Estimates, from a fitted model

# ML-estimated characteristic Debye temperature [kelvins]; ML-estimated bulk modulus [GPa]; ML-estimated enthalpy of formation [eV atom⁻¹]
Na0.9Tb0.1 = 153 8.5 0.02
Ba$_{3}$NiSiO$_{6}$ = 337 87 -2.87
FeSn$_{2}$Te$_{2}$ = 206 47.9 -0.19
LaPd$_{2}$Bi$_{2}$ = 160 80 -0.76
Co$_{0.06}$Rh$_{0.94}$I$_{3}$ = 136 19.9 -0.34
Hf$_{2.46}$Au$_{2}$Sn$_{0.54}$ = 212 146 -0.57
Fe$_{0.4}$Ru$_{0.6}$ = 489 252 0.05
CeF2Si2 = 354 78 -2.41
hexagonal VRhCd [P-62m] = 291 153 -0.18
LiMnP = 406 49.0 -0.72
GdFe$_{3.762}$Pd$_{0.198}$Al$_{8}$ = 490 118 -0.40
MgNi$_{3}$ = 396 133 -0.16
SrGa$_{0.26}$Al$_{0.74}$Ge = 278 50 -0.55
Al2Pd = 356 123 -0.65
Pr33Fe13B18C34 = 365 123 -0.45
Fe$_{2}$SnRh = 309 163 -0.22
neodymium rhodium arsenide NdRh4As12 = 338 129 -0.55
Mo$_{3}$Ni$_{4}$As$_{4}$ = 354 180 -0.33
As0.4Hf0.6 = 264 137 -1.02
Mg$_{0.14}$Mn$_{0.86}$Cr$_{2}$O$_{4}$ = 566 198 -2.39
GaB2Mo5 = 480 264 -0.33
YV$_{6}$In$_{6}$ = 352 113 -0.17
YB$_{2}$Rh$_{3}$ = 524 227 -0.73
YbV$_{2}$ = 210 84 0.03